Output of a DFT surrogate for known or invented materials (not calculations).

According to ML-r2SCAN+rVV10, Pt(001) on Mo2N(101) (anti-anatase structure) (remark: this method failed a lab check) has a work of separation of 4.12 J/m².
At the ML-r2SCAN+rVV10 level, Ta(110) on VSi-ended V3Si(001) (A15 structure) (remark: this method failed a lab check) shows a work of separation of 4.82 J/m².